# Learned estimates of DFT results for materials that may not exist (not calculations)

[ML-r2SCAN] InTiO in P1̄, (2̄ 1 2)-oriented surface: workfunction = 3.75 eV
[ML-r2SCAN] Hf₂ZrIr in P4/mmm, (1 1 1)-oriented surface: workfunction = 4.01 eV
[ML-r²SCAN+rVV10] Ti (0001) in contact with Ti-ended TiB₂ (0001) (aluminium diboride structure) (remark: this method failed a lab check): work of separation = 4.74 J/m²
[ML-r2SCAN] non-crystalline Sc₂O₃–La₂O₃–SiO₂ (42.9 mol% Sc₂O₃, 35.7 mol% La₂O₃, 21.4 mol% SiO₂) (remark: a learned potential made the glass): formation energy E_f = -3.47 eV/atom
[ML-r²SCAN+rVV10] Sn(100) on YOF(0001) (rhombohedral oxyfluoride structure) (remark: this method failed a lab check): work of separation = 0.31 J/m²
[ML-r²SCAN with hybrid band edges] amorphous PTaO₅ on GaN (remark: a learned potential made the glass; this method failed a lab check): conduction band discontinuity ΔE_c (positive if higher in PTaO₅) = 2.06 eV
[ML-r²SCAN+rVV10] Al3Cd3PbCl14 in P-1: electron effective mass = 2.18 m_0
[ML-r²SCAN with hybrid band edges] amorphous Ho₀.₆Ti₀.₄O₁.₇ on 4H-SiC (remark: a learned potential made the glass; this method failed a lab check; 4f levels left out): conduction band discontinuity ΔE_c (positive if higher in Ho₀.₆Ti₀.₄O₁.₇) = -0.07 eV